## amorphous Zn44In31Sb25 oxide
ML-r²SCAN with HSE06's shift results
remark: a learned potential made the glass; this method failed a lab check
estimated optical gap E_opt from Tauc extrapolation: 2.29 eV

## amorphous (Ta2O5)0.365(SiO2)0.423(Nb2O5)0.095(MgO)0.117
ML-r²SCAN with HSE06's shift results
remark: a learned potential made the glass; this method failed a lab check
estimated optical gap E_opt from Tauc extrapolation: 4.62 eV

## amorphous Ge28Te25Se47
ML-r²SCAN with HSE06's shift results
remark: a learned potential made the glass; this method failed a lab check
estimated optical gap E_opt from Tauc extrapolation: 1.08 eV

## amorphous Sn81Si10Al9 oxide
ML-r²SCAN with HSE06's shift results
remark: a learned potential made the glass; this method failed a lab check
estimated optical gap E_opt from Tauc extrapolation: 2.53 eV

## amorphous C54Ti20Nb15Hf11 oxide
ML-r²SCAN with HSE06's shift results
remark: a learned potential made the glass; this method failed a lab check
estimated optical gap E_opt from Tauc extrapolation: 4.28 eV

## amorphous Ge44Te37Se19
ML-r²SCAN with HSE06's shift results
remark: a learned potential made the glass; this method failed a lab check
estimated optical gap E_opt from Tauc extrapolation: 0.52 eV

## amorphous (SiO2)0.674(MgO)0.29(Li2O)0.036
ML-r²SCAN with HSE06's shift results
remark: a learned potential made the glass; this method failed a lab check
estimated optical gap E_opt from Tauc extrapolation: 6.29 eV

## amorphous (HfO2)0.518(La2O3)0.145(SiO2)0.277(In2O3)0.06
ML-r²SCAN with HSE06's shift results
remark: a learned potential made the glass; this method failed a lab check
estimated optical gap E_opt from Tauc extrapolation: 5.37 eV

## amorphous Si55La28In17 oxynitride with 39% N
ML-r²SCAN with HSE06's shift results
remark: a learned potential made the glass; this method failed a lab check
estimated optical gap E_opt from Tauc extrapolation: 3.97 eV

## amorphous (ZrO2)0.936(Lu2O3)0.064
ML-r²SCAN with HSE06's shift results
remark: a learned potential made the glass; this method failed a lab check
estimated optical gap E_opt from Tauc extrapolation: 5.09 eV

## amorphous (ZrO2)0.87(Al2O3)0.068(Sc2O3)0.062
ML-r²SCAN with HSE06's shift results
remark: a learned potential made the glass; this method failed a lab check
estimated optical gap E_opt from Tauc extrapolation: 5.17 eV

## amorphous (ZrO2)0.582(Lu2O3)0.277(La2O3)0.142
ML-r²SCAN with HSE06's shift results
remark: a learned potential made the glass; this method failed a lab check
estimated optical gap E_opt from Tauc extrapolation: 5.22 eV

## amorphous Sn19Ge9Sb19Se53
ML-r²SCAN with HSE06's shift results
remark: a learned potential made the glass; this method failed a lab check
estimated optical gap E_opt from Tauc extrapolation: 0.92 eV

## amorphous Ta59Hf36La5 oxide
ML-r²SCAN with HSE06's shift results
remark: a learned potential made the glass; this method failed a lab check
estimated optical gap E_opt from Tauc extrapolation: 4.81 eV

## amorphous (TiO2)0.637(SiO2)0.264(Ga2O3)0.099
ML-r²SCAN with HSE06's shift results
remark: a learned potential made the glass; this method failed a lab check
estimated optical gap E_opt from Tauc extrapolation: 4.26 eV

## amorphous (BaO)0.66(TiO2)0.34
ML-r²SCAN with HSE06's shift results
remark: a learned potential made the glass; this method failed a lab check
estimated optical gap E_opt from Tauc extrapolation: 4.63 eV

## amorphous Si15Te75S10
ML-r²SCAN with HSE06's shift results
remark: a learned potential made the glass; this method failed a lab check
estimated optical gap E_opt from Tauc extrapolation: 0.73 eV

## amorphous Si₀.₄₃Ti₀.₃₂Ge₀.₂₅O₂
ML-r²SCAN with HSE06's shift results
remark: a learned potential made the glass; this method failed a lab check
estimated optical gap E_opt from Tauc extrapolation: 4.76 eV

## amorphous Zr0.74Ba0.16Sr0.1O0.696N0.696
ML-r²SCAN with HSE06's shift results
remark: a learned potential made the glass; this method failed a lab check
estimated optical gap E_opt from Tauc extrapolation: 2.99 eV

## amorphous Ge16Te28S56
ML-r²SCAN with HSE06's shift results
remark: a learned potential made the glass; this method failed a lab check
estimated optical gap E_opt from Tauc extrapolation: 1.20 eV

## amorphous P0.62Si0.38O1.918N0.262
ML-r²SCAN with HSE06's shift results
remark: a learned potential made the glass; this method failed a lab check
estimated optical gap E_opt from Tauc extrapolation: 6.52 eV

## amorphous (HfO2)0.859(Nb2O5)0.047(SiO2)0.094
ML-r²SCAN with HSE06's shift results
remark: a learned potential made the glass; this method failed a lab check
estimated optical gap E_opt from Tauc extrapolation: 4.56 eV

## amorphous In10Sb6Te64S20
ML-r²SCAN with HSE06's shift results
remark: a learned potential made the glass; this method failed a lab check
estimated optical gap E_opt from Tauc extrapolation: 0.62 eV

## amorphous Fe66La27Si7 oxide
ML-r²SCAN with HSE06's shift results
remark: a learned potential made the glass; this method failed a lab check
estimated optical gap E_opt from Tauc extrapolation: 4.17 eV